Machine-learning estimates, not calculations

Crystal, Symmetry, Case, Method, Remark, Result
wurtzite GaN, P63mc, C on Ga's site next to Ta on Ga's site, estimated HSE06, -, binding energy evaluated at the conduction band's bottom 1.12 eV
ZrO2, P21/c, "W atom at an interstitial site in charge state +1, monoclinic", ML-predicted r2SCAN, -, kinetic barrier to long-range diffusion 2.86 eV
zinc-blende SiC, -, complex of N in place of one Si atom and substitutional P on the Si sublattice, ML-predicted HSE06, shallow levels aren't counted, position of the +2/+1 level above the VBM 1.41 eV
bixbyite Y2O3, -, "complex of As replacing an O atom and an extra, interstitial O atom", ML-estimated HSE06, -, binding energy of the complex formed via As_O(+2) + O_i(0) → As_O–O_i(+2) 3.97 eV
β-Ga2O3, C2/m, substitutional Na on the Ga site in the first coordination shell of one Hf atom in place of a host Ga atom, ML-HSE06, shallow levels aren't counted, +2/+1 thermodynamic level (from VBM) 0.28 eV
silicon, -, nearest-neighbour pair of the Ag-on-Si substitution and one F atom in an interstitial position, surrogate HSE06, shallow levels aren't counted, transition level for +1/0 relative to the VBM 0.44 eV
bixbyite In2O3, -, Sr at a site normally held by In with one Li atom in an interstitial position as its nearest neighbour, ML-estimated HSE06, shallow levels aren't counted, transition level above valence band (+1/0) 0.35 eV
wurtzite BeO, P63mc, Fe_i defect and Sb at a site normally held by Be side by side, ML-predicted HSE06, -, "energy lowering upon pairing, Sb_Be(+3) + Fe_i(+2) → Sb_Be–Fe_i(+5) -3.42 eV"
α-quartz SiO2, -, interstitial Li adjacent to substitutional Be on the Si site, estimated HSE06, shallow levels aren't counted, thermodynamic charge transition level (+1/0) from the valence band 0.83 eV
zinc-blende CdTe, -, complex of Al substituting for Cd and Zr substituting for Cd, ML-HSE06, -, neutral complex dissociation energy 0.1 eV
InGaZnO4, P2/m, "Be_Ga-Ca_In complex, an ordered alloy", ML-predicted HSE06, -, binding energy (positive if they attract) (Be_Ga(0) + Ca_In(-1) → Be_Ga–Ca_In(-1)) 0.2 eV
Ag, Fm-3m, "vacancy-mediated tantalum diffusion, fcc, on Ag's site, paired with a vacancy of Ag", ML-predicted r2SCAN, -, diffusion barrier 0.67 eV
2H-WS2, P63/mmc, one Ta atom in place of a host W atom paired with Mn on the W sublattice at nearest-neighbour distance, surrogate HSE06, -, Fermi-level-dependent binding energy at the valence band's top 0.42 eV
θ-Al2O3, -, Cl on O's site next to N on O's site, estimated HSE06, -, binding energy associated with Cl_O(+1) + N_O(+1) → Cl_O–N_O(+2) -0.18 eV
bulk 2H-WSe2, -, first-neighbour pair formed by In substituting for W and Ta occupying one W site, surrogate HSE06, -, binding energy of the complex formed via In_W(-2) + Ta_W(-1) → In_W–Ta_W(-3) -0.91 eV
ferroelectric orthorhombic HfO2, -, Mg at a site normally held by Hf adjacent to K at a site normally held by Hf, ML-HSE06, -, "complex binding energy, K_Hf(-1) + Mg_Hf(0) → K_Hf–Mg_Hf(-1) 1.85 eV"
orthorhombic Si2N2O, -, interstitial H atom in the first coordination shell of Nb on the Si sublattice, ML-HSE06, shallow levels aren't counted, ε(-1/-2) − E_V 5.47 eV
rhombohedral LaAlO3, -, W on interstitial sites with charge +1, surrogate r2SCAN, -, kinetic barrier to long-range diffusion 1.79 eV
cubic ZnS, -, boron at a zinc site next to a missing sulfur atom, estimated HSE06, shallow levels aren't counted, transition level above valence band (+3/+1) 1.27 eV
tetragonal SrTiO3, I4/mcm, Al_Sr substitution next to Ga replacing an O atom, estimated HSE06, shallow levels aren't counted, +1/0 ionization level above the VBM 2.51 eV
"Hf0.5Zr0.5O2 in hafnia's polar orthorhombic form, with Hf and Zr in alternate (001) planes", -, nearest-neighbour pair of P occupying one O site and one Sr atom in place of a host Hf atom, surrogate HSE06, shallow levels aren't counted, transition level above valence band (+3/+1) 2.48 eV
periclase (MgO), -, nickel replacing a magnesium atom beside substitutional bromine on the oxygen sublattice, ML-estimated HSE06, -, binding energy (positive if they attract) (Fermi level at the conduction band's bottom) 1.8 eV
anatase TiO2, I41/amd, complex of Mg in place of one Ti atom and a Cu atom at an interstitial site, estimated HSE06, shallow levels aren't counted, E_C − ε(0/-1) 1.28 eV
Ir, Fm-3m, "As migration by the vacancy mechanism, fcc, on Ir's site, paired with a vacancy of Ir", estimated r2SCAN, -, hopping barrier for long-range diffusion 1.94 eV